Estimated by a model fitted to DFT

| Crystal | Method | Remark | W_sep [J m⁻²] |
|---|---|---|---|
| YCuO2(11-22)/AgIn5Se8(001) interface | ML-estimated r2SCAN+rVV10 | - | 0.63 |
| LaMg2(110)/TiO2(110) (P42/mnm) interface | ML-estimated r2SCAN+rVV10 | this method failed a lab check: work of separation | 2.33 |